Surrogate-model predictions

At the ML-estimated r²SCAN+rVV10 level, a L21 Co₂FeAl(100)/tetragonal InGaAs₂(100) [zincblende (110)] junction (remark: this method failed a lab check: work of separation) shows a W_sep of 2.64 J m-2.

According to ML-estimated r²SCAN+rVV10, a rutile RuO₂(110)/cubic HfO₂(111) junction (remark: this method failed a lab check: work of separation) has a W_sep of 1.45 J m-2.